Wherever a method is named below, the value is a machine-learned estimate of what it would give, not a calculation or measurement. Some random noise has been added.

According to ML-estimated r2SCAN+rVV10, the relaxed work of separation (impurity left on the energetically preferred surface) for Au(111) bonded to TiO2-ended SrTiO3(001) (cubic perovskite structure) with Al impurities at 1.2e15 cm⁻² in between (remark: this method failed a lab check: a work of adhesion's change between two substrates) equals 1.3 J/m2.
The film-substrate work of separation (including relaxation, with the impurity remaining on the surface where it is more stable) for Au(001) on CrB-type VB(111) with 5.7 atoms/nm² of H between them (remark: not checked against measurements), according to ML-estimated r2SCAN, is 1.7 J/m2.
Entry for an overlayer of W(110) on PtCoO2(11-20) (delafossite structure) with 10.4 C atoms per square nanometre at the buried interface (remark: this method has passed no lab check, and failed one on pairs that react): ML-estimated r2SCAN+rVV10 work of adhesion (energy per area to part the interface into relaxed surfaces, leaving the impurity where the energy is lower) = 2.1 J/m².
We consider the Ge-on-Si substitution in the interfacial region of Er3Si5 (AlB2 type with ordered vacancies)/Si(110) (remark: an idealized interface), for which the ML-estimated r2SCAN interface segregation energy is about -0.1 eV.
Modelling a pair of adjacent defects in SiGe comprising interstitial Ru and the Pt-on-Ge substitution with ML-estimated HSE06, one finds that the neutral-state binding energy is about 1.7 eV.
For the Zn(0001)/Al2O3(0001) (corundum structure) interface with an amount of Al equivalent to 0.15 ML (remark: this method failed a lab check: a work of adhesion's change between two substrates), the relaxed work of separation (cost per unit area of detaching the film, with the impurity on the more favourable face) expected from ML-estimated r2SCAN+rVV10 is about 1.7 J/m2.
The ML-estimated r2SCAN number for the segregation energy (best interface site versus semiconductor bulk, negative values favour pile-up) of substitutional Sb at the boundary between Si(110) and a film of ZrMo2 (remark: an idealized interface) is -1.3 eV.
The ML-estimated r2SCAN data give the dopant segregation energy (best interface site relative to the semiconductor interior, negative if the interface is preferred) for the ScPt/SiGe(001) interface with an extra Zr atom between lattice sites (remark: an idealized interface) as -1.8 eV.
This section concerns the nearest-neighbour configuration of the Ag-on-Si substitution and one B atom in place of a host Ge atom in SiGe, ordered as zinc blende (the real alloy is random), whose pair binding strength (energy by which the neutral pair lies below its separate neutral constituents) in ML-estimated HSE06 is about 0.0 eV.
